Machine-learning estimates, not calculations

Cu₃Al (021)/Au (111) interface | ML-r2SCAN+rVV10 | work of separation: 2.8 J/m2
ZrB₂ (11-20)/hexagonal NbN (10-10) interface | ML-r2SCAN+rVV10 | work of separation: 3 J/m2
Na₂O (111)/Ga₂Te₅ (100) interface | ML-r2SCAN+rVV10 | work of separation: 0.3 J/m2
PtSe₂ (0001)/SnSe₂ (0001) interface | ML-r2SCAN+rVV10 (remark: this method failed a lab check: work of separation) | work of separation: 0.4 J/m2
Pm-3m YZn(100) on Pnnm Zr2Se(110) | ML-r2SCAN+rVV10 | work of separation: 2.7 J/m2
TaSi₂ (0001)/rhombohedral Al₂O₃ (0001) interface | ML-r2SCAN+rVV10 (remark: this method failed a lab check: work of separation) | work of separation: 1.7 J/m2
P6/mmm ZrB2(0001) on Pm-3m SrMg(100) | ML-r2SCAN+rVV10 | work of separation: 3.4 J/m2
LuPd (110)/CuAlSe₂ (110) interface | ML-r2SCAN+rVV10 (remark: this method failed a lab check: work of separation) | work of separation: 1.6 J/m2